Q: What does ML-r2SCAN meta-GGA give for CaGa2BiBIr2 (C2/m)?
A: The longitudinal elastic wave velocity (v_l) is 3.9 km/s.

Q: What does ML-r2SCAN meta-GGA give for Mg2IrNi (P4/mmm)?
A: The maximum plasma frequency is 5.8 eV.

Task: estimate the ML-r2SCAN meta-GGA result for Ni2SbTe3 (P-3m1).
Answer: ε_2^inter(0.5 eV) 80

Task: estimate the ML-r2SCAN meta-GGA result for CaTmMg2Bi3Pd (F-43m, no. 216) (evaluated at temperature T = 300 K).
Answer: frequency at 50% cumulative lattice thermal conductivity 31 1/cm

Task: estimate the ML-r2SCAN meta-GGA result for Mn2Ni7Rh7 (Fm-3m, no. 225).
Answer: high-frequency edge of the phonon DOS 275 1/cm

Task: estimate the ML-r2SCAN meta-GGA result for K3Lu2Mg3H5C3O14 (P3m1, no. 156).
Answer: wavenumber of the most intense infrared band 1463 1/cm

Q: What does ML-r²SCAN+rVV10 give for amorphous Sb32S48Te20 (remark: a learned potential made the glass)?
A: The mean coordination number ⟨r⟩ is 2.

Task: estimate the ML-r2SCAN meta-GGA result for ZrNi13H15C3 (P-421m).
Answer: reflectance dip wavelength 487 nm